Predictions of a model fitted to DFT (not calculations):

Formula	Symmetry	Case	Method	Remark	Result
Bi6Ca2Li3Na3Se14	P1	(10-1) face	ML-r2SCAN	-	ionisation energy 5.05 eV
single-layer GaSe in contact with Ir (111)	-	-	ML-r²SCAN+rVV10	-	rigid work of separation 0.88 J m⁻²
Zn4ScLa3Si4	R3m	-	ML-r2SCAN	-	E_f -0.66 eV atom⁻¹
Sc5Si3/diamond (001) Schottky junction	-	-	ML-r²SCAN with HSE06 band edges	this method failed a lab check	n-SBH 3.96 eV
GaSi2Pd2W4Se14	P1	-	ML-r2SCAN	without LO-TO splitting	highest Γ-point phonon frequency 442 cm-1
Np2UK2Se6	C2/m	-	ML-r²SCAN+rVV10	-	effective mass of electrons 2.65 m_e
KTaO3/PbZr0.75Sn0.25O3 on SrTiO3(001)	-	-	an ML model of a dielectric-dependent hybrid with spin–orbit coupling	this method failed a lab check	VBO (KTaO3 − PbZr0.75Sn0.25O3) -1.04 eV
P6/mmm AlB2(10-12) on I-42m Cu2CdSnTe4(001)	-	-	ML-r²SCAN+rVV10	this method failed a lab check	work per unit area to separate the interface into two free surfaces 0.98 J m⁻²
melt-quenched amorphous Si0.73Sc0.27OxNy (N/(N+O) = 0.4)	-	-	ML-r2SCAN	a learned potential made the glass	ΔEf -2.30 eV atom⁻¹
melt-quenched amorphous HfO2-Al2O3-ZrO2-Y2O3 (25 mol% Al2O3, 21.8 mol% ZrO2 and 3.2 mol% Y2O3, balance HfO2)	-	-	ML-r2SCAN	a learned potential made the glass	εs 16.1
KCrSi2O6	C2/c	(100) surface	ML-r²SCAN+U	-	surface energy γ 1.01 J m⁻²
Ag4CdSi2S7	Cc	Li on Cd's site	ML-HSE06	further charges may be stable	acceptor level (−1/0) above Ev 0.12 eV
CdMnSbPO8	Pc	-	ML-r2SCAN	-	hole effective mass 6.7 m_e
CuLuSrSe2S	Cmcm	-	ML-r²SCANh	without LO-TO splitting	highest Γ-point phonon frequency 276 cm-1
Sr3BiN (110) (Pm-3m) deposited on TaVO5 (100) (Pnma)	-	-	ML-r²SCAN+rVV10 with HSE06 band edges	-	VBO (Sr3BiN − TaVO5) 3.39 eV
Nb3Si (110) (P42/n)/ZnSe (110) (F-43m)	-	-	ML-r²SCAN+rVV10	this method failed a lab check	work per unit area to separate the interface into two free surfaces 2.27 J m⁻²
double-layer MnTeS4	-	-	ML-r²SCAN+rVV10	this method failed a lab check	energy per unit area required to separate the layers 0.316 J m⁻²
Ta3Te2	P-3m1	-	ML-r2SCAN	-	E_f -0.22 eV atom⁻¹
CdCu4O5	I-4m2	-	ML-r2SCAN	-	optical dielectric constant 7.08
CsMn3Fe4F19	P-421m	-	ML-HSE06	-	optical dielectric constant 2.42
Nb2Mg2SrBaN6	C2/c	-	ML-HSE06	-	predicted band gap 3.28 eV
ZrSiTe4	Cmc21	-	ML-r²SCAN+D4	-	shear elastic modulus 18.6 GPa
YIr on diamond(001)	-	-	ML-r²SCAN with HSE06 band edges	this method failed a lab check	n-SBH 4.46 eV
WTaB2	Amm2	(111) face	ML-r2SCAN	-	energy of oxygen adsorption with the regularized-restored SCAN (r²SCAN) functional -1.36 eV